Estimated by a model fitted to DFT

| formula | functional | remark | work of separation per unit area [J/m^2] |
|---|---|---|---|
| Ba2PbO4(112) [I4/mmm] with a Rh(111) [Fm-3m] overlayer | ML-predicted r²SCAN+rVV10 | this method failed a lab check: work of separation | 1.9 |
| NbRu(110) [P4/mmm] with a Sn(101) [I41/amd] overlayer | ML-predicted r²SCAN+rVV10 | - | 3.05 |
| CuAl2(101) [I4/mcm] with a Ga(100) [Cmce] overlayer | ML-predicted r²SCAN+rVV10 | - | 1.76 |
| HfGeTe4(010) [Cmc21] with a CdF2(110) [Fm-3m] overlayer | ML-predicted r²SCAN+rVV10 | - | 0.32 |